According to ML-DFT-r2SCAN, Zr₃IrSnSe₂ (No. 166) has a predicted band gap of 0.00 eV.
According to ML-DFT-r2SCAN, Sc₃CrO₆ (No. 148) has a predicted band gap of 2.97 eV.
At the ML-r2SCAN+rVV10 level, NbBr₄F (No. 62) shows a predicted band gap of 2.01 eV.
According to ML-r2SCAN+rVV10, ThTl₂Zn₂Te₅ (No. 4) has a predicted band gap of 1.39 eV.
According to ML-DFT-r2SCAN, Dy₂Pt₂H (No. 65) (remark: 4f levels left out) has a predicted band gap of 0.00 eV.
At the ML-DFT-r2SCAN level, NbFe₄Pt₈ (No. 139) shows a predicted band gap of 0.00 eV.
At the ML-DFT-r2SCAN level, La₂LuScNi₄Pt₄ (No. 123) shows a predicted band gap of 0.00 eV.
According to ML-r2SCAN+rVV10, Co₃Cu₉Si₃Ge (No. 63) has a predicted band gap of 0.00 eV.